Predictions of a model fitted to DFT for known or invented materials (not first-principles results).

| crystal | space group | theory | FM stabilisation energy against the most favourable competing order [meV per magnetic atom] |
|---|---|---|---|
| ZnCoLu | Amm2 | ML-r²SCAN | 2 |